In place of calculations or measurements, all entries below give a machine-learned model's estimate of what the named method would yield. Some random noise has been added.

With ML-estimated HSE06, the binding energy for the Au_i defect in the first coordination shell of Sb on a host lattice site in Ge (Fd-3m) (remark: all defects neutral) is 0.68 eV.
As for interstitial Ta at the interface of Si(111) with an overlayer of WGe2 (remark: an idealized interface), the interface segregation energy (lowest-energy interface site minus semiconductor bulk site) with ML-estimated r2SCAN comes out at about -1.7 eV.
The ML-estimated r2SCAN functional places the interfacial dopant segregation energy for interstitial Ru at the Au/Si(001) interface (remark: an idealized interface) at -1.1 eV.
In this work, the capture energy (drop in energy on adding one neutral interstitial to the neutral cluster) for Ge (Fd-3m) containing an extra Fe atom between lattice sites attached to a vacancy decorated with two As on adjacent substitutional sites at the ML-estimated HSE06 level is 3.3 eV.
Density functional theory with ML-estimated HSE06 puts the pair binding energy for the nearest-neighbour pair of Se substituting for Ge and substitutional Fe on the Ge site in germanium (remark: all defects neutral) at 1.7 eV.
According to ML-estimated r2SCAN+rVV10, the relaxed interfacial work of separation for a film of CuAu(101) on WO2(100) (tugarinovite structure) with O at 3.6 atoms per nm² at the interface (remark: this method has passed no lab check, and failed one on pairs that react) equals 0.9 J/m2.
For a system consisting of a pair of adjacent defects in BeO comprising the Cl_i defect and one Li atom in an interstitial position, the ML-estimated HSE06 pair dissociation energy (energy needed to split the neutral pair into isolated neutral defects) is 4.6 eV.
Here the defect-defect binding energy for a single Mn interstitial immediately neighbouring one Ta atom in an interstitial position in SiGe (remark: all defects neutral) is given by ML-estimated HSE06 as 1.3 eV.
For the CuPd(110)/anti-anatase-type Mo2N(001) interface with a sheet density of 1.4e15 H atoms per cm² (remark: this method has passed no lab check, and failed one on pairs that react), we find the ML-estimated r2SCAN+rVV10 work of separation (relaxed separated slabs minus the joined interface, per unit area, with the impurity on its preferred side) to be about 2.33 J/m².
The ML-estimated r2SCAN data give the bulk-to-interface segregation energy for Zr5Ge3 (Mn5Si3 type) on Ge(110) with a substitutional Sn atom at the interface (remark: an idealized interface) as -0.5 eV.
[ML-estimated r2SCAN] The best-site segregation energy (interface minus semiconductor interior) for Bi on the Si sublattice placed at the PtGe-on-Si(001) interface (remark: an idealized interface) is -0.7 eV.
In the ML-estimated r2SCAN description of the Zn_Si substitutional defect at the Zr (hcp)/Si(111) interface (remark: an idealized interface), the segregation energy (negative when the best interface site is more stable than a site inside the semiconductor) is -2.07 eV.
Checked the ML-estimated r2SCAN+rVV10 impurity-modified work of separation for a film of Os(0001) on C-ended WC(0001) (tungsten carbide structure) with 0.31 ML of N at the interface (remark: this method has passed no lab check, and failed one on pairs that react) and got about 4.4 J/m².
Here the dopant segregation energy (positive if the dopant prefers the semiconductor interior to every interface site) for the Ru interstitial at the PdSi/SiGe(110) interface (remark: an idealized interface) is given by ML-estimated r2SCAN as -1.5 eV.
ML-estimated HSE06 puts the defect-pair binding energy for Mn at a site normally held by Zr immediately neighbouring P at a site normally held by Zr in zircon, ZrSiO4 (remark: all defects neutral) at about 5.4 eV.
Checked the ML-estimated r2SCAN interfacial segregation energy for one Zn atom in an interstitial position at the YGa/Si(111) interface (remark: an idealized interface) and got about -3.7 eV.
Based on ML-estimated r2SCAN, the relaxed separation work for Sn(100) in contact with Ga-ended Ti2GaC(0001) (211 MAX structure) across an interface containing 3.1 atoms of S per square nanometre (remark: not checked against measurements) is estimated at about 0.2 J/m2.
